Properties predicted by machine learning for materials that may not exist (not simulated directly)

compound; symmetry; case; method; remark; result
a-SiO2/a-HfO2 interface with Sr–Dy oxide interlayer (cation ratio 75:25); -; -; ML-DFT (r2SCAN); "a learned potential made the glass; this method failed a lab check; the HfO2 is largely crystalline"; threshold shift -1.004 V
Li2TaNbO6; R3; interstitial Tl, in the growth that favours it most; ML-r2SCAN with HSE06 band edges; further charges may be stable; formation energy with Fermi level in mid gap 2.39 eV